crystal  symmetry  functional  volume [Å³ per atom]
lanthanum aluminum silicide (La2Al2Si3)  C2/m  ML-r²SCAN  23